Estimates from a network trained on simulations for materials that may not exist (not first-principles results):

crystal & functional & remark & ΔVt [V] \\
\hline
a-SiO2/a-HfO2 heterostructure with a ternary oxide interlayer of 75 cation% Ho and 25 cation% Pm & ML-DFT-r2SCAN & a learned potential made the glass; this method failed a lab check; the HfO2 is largely crystalline & -0.40 \\
a-SiO2/a-HfO2 heterostructure with a ternary oxide interlayer of 50 cation% Nb and 50 cation% Gd & ML-DFT-r2SCAN & a learned potential made the glass; this method failed a lab check; the HfO2 is largely crystalline & -0.21 \\